At the ML-r²SCAN level, CaLa3Zn2Au3O in #164 shows a free-carrier plasma frequency of 3.26 eV.

According to ML-r²SCAN, Ca3Pd7Pt2 in R-3m has a free-carrier plasma frequency of 3.08 eV.

At the ML-r2SCAN+U level, Ti3O4F4 in #21 shows a conduction-band effective mass of 1.69 mₑ.

At the ML-r2SCAN+rVV10 level, the WS2(0001)/PaAs2(001) interface (remark: this method failed a lab check) shows an interface separation energy of 0.37 J/m^2.

At the ML-r2SCAN+rVV10 with HSE06 band edges level, a film of PdTe(10-10) on SiGe(110) (remark: this method failed a lab check) shows an n-type SBH of 0.83 eV.

According to ML-HSE06 with spin–orbit coupling, In0.875Ga0.125As/In0.125Al0.75Ga0.125As0.75Sb0.25 on GaSb(001) (remark: this method failed a lab check) has a ΔE_c (second layer relative to the first layer) of 1.00 eV.

At the ML-r²SCAN level, the (120) surface of ZrIrRh in Amm2 shows a specific surface energy of 2.32 J/m^2.

According to ML-r²SCAN, La3LuNb2Cd2O13 in Fd-3m has an optical permittivity ε_opt of 4.76.

According to ML-r²SCAN, Gd6Ti4GaSbO21 in #62 has a static k value of 32.4.

At the ML-r²SCAN level, KOH in #14 (remark: without LO-TO splitting) shows a highest phonon wavenumber at q = 0 (without LO–TO splitting) of 3606 cm⁻¹.

At the ML-r²SCAN level, Mg5Pd6Bi in Cmmm shows a free-carrier plasma frequency of 5.13 eV.

According to ML-r2SCAN+rVV10, barium tin gallium zinc oxide glass (Sn/(Ba+Sn+Ga+Zn) = 0.09, Ga/(Ba+Sn+Ga+Zn) = 0.09, Zn/(Ba+Sn+Ga+Zn) = 0.08) (remark: a learned potential made the glass) has a ΔE_form of -2.62 eV/atom.

At the ML-r²SCAN level, titanium silicon oxide glass (Ti0.6Si0.4O2) (remark: a learned potential made the glass) shows an energy of formation per atom of -2.93 eV/atom.

According to ML-r²SCAN, Hf3Pd4Ge2 in P-62m has an electron-phonon resistivity at 300 K of 96 μΩ cm.

At the ML-r2SCAN+rVV10 with HSE06 band edges level, a Mg(10-10) contact to 1L SnO (remark: this method failed a lab check) shows an n-type SBH of 1.48 eV.

At the ML-r²SCAN level, the rubidium lithium ruthenium bromide Rb2LiRuBr6 in #12 shows a predicted bandgap energy of 0.52 eV.

At the ML-HSE06 with spin–orbit coupling level, the junction between GaAs and In0.1875Ga0.8125As0.375Sb0.625 on In0.5625Al0.4375P(110) (remark: this method failed a lab check) shows a ΔE_c (second layer relative to the first layer) of 0.03 eV.

At the ML-r²SCAN level, Cu2BeSiS4 in I-4 shows an ε_elec from r2SCAN of 6.69.

According to ML-r2SCAN+rVV10, Ga–Se glass (12 at.% Ga and 88 at.% Se) (remark: a learned potential made the glass) has a density of 4.34 g/cm3.

At the ML-r²SCAN level, Cr and Nb on each other's sites in NbCrNi6 in Pmm2 (charge: 0) shows a swap energy ΔE_swap for two nearby atoms of -0.05 eV.

At the ML-r²SCAN level, crystalline Nb3HfC4 in contact with a-HfO2, interfacial oxygen 2 nm⁻² (remark: a learned potential made the glass) shows an unrelaxed work of separation of 3.37 J/m^2.

At the ML-r2SCAN+rVV10 with HSE06 band edges level, monolayer MoS2 on Cu(110) (remark: this method failed a lab check) shows an n-type SBH of 0.49 eV.

At the ML-r2SCAN+U level, CoMn2TiO6 in R3 shows a conduction-band effective mass of 2.8 mₑ.

According to ML-r²SCAN, Sr2Ca5Mg3In4Ag3 in #12 has a predicted bandgap energy of 0.00 eV.

At the ML-HSE06 with spin–orbit coupling level, the junction between Al0.25Ga0.75P0.3125Sb0.6875 and AlSb0.5As0.5 on InP(110) (remark: this method failed a lab check) shows a ΔE_c (second layer relative to the first layer) of -0.05 eV.

According to ML-r²SCAN, BaRa2Nb3RhO12 in Cmc21 has a conduction-band effective mass of 0.84 mₑ.

According to ML-r2SCAN with HSE06 band edges, a vacant Ge site in orthorhombic Ca2Ge (remark: further charges may be stable) has a (+/0) donor level above the valence band of 0.63 eV.

At the ML-r²SCAN level, the gadolinium manganese zirconium silicide Gd2MnZr4Si2 in #143 shows a bulk modulus K of 88 GPa.

According to ML-HSE06 with spin–orbit coupling, In0.5Al0.5As0.75Sb0.25/InP0.6875Sb0.3125 on GaSb(001) (remark: this method failed a lab check) has a ΔE_v (first layer relative to the second layer) of -0.07 eV.

According to ML-r2SCAN+U, the (10-12) facet of manganese thorium oxide Mn2ThO6 in #162 (from the bulk band edges) has a valence band maximum below the vacuum level of 7.06 eV.

According to ML-r2SCAN+U and HSE06, La4Hf5Si4O22 in #2 has a static k value of 17.5.

At the ML-r²SCAN level, a neutral O vacancy in LuDyO3 in P63cm (O-rich) shows an energy of formation of 6.72 eV.